Q: What does ML-r2SCAN give for monoclinic LaLu2O4Br [Cm, No. 8]?
A: The electron m* (∥ c) is 1.0 mₑ.

Q: What does ML-r2SCAN give for S2BaSrAsP [P3m1]?
A: The electron m* (∥ c) is 0.8 mₑ.

Task: estimate the ML-r2SCAN+rVV10 result for monoclinic FrLiHgSe2 [P2_1, No. 4].
Answer: electron m* (∥ c) 0.4 mₑ

Q: What does ML-r2SCAN give for RuSnS3 [Pnma]?
A: The electron m* (∥ c) is 1.5 mₑ.

Task: estimate the ML-r2SCAN+rVV10 result for orthorhombic Rb2AgTaSe4 [Fddd, No. 70].
Answer: electron m* (∥ c) 5 mₑ

Q: What does ML-r2SCAN+rVV10 give for tetragonal WOI4 [I4, No. 79]?
A: The electron m* (∥ c) is 0.6 mₑ.

Task: estimate the ML-r2SCAN result for KLiSn2F6 [R3].
Answer: electron m* (∥ c) 1.2 mₑ

Q: What does ML-r2SCAN give for orthorhombic CaFe2OSe2 [Pmmn, No. 59]?
A: The electron m* (∥ c) is 7 mₑ.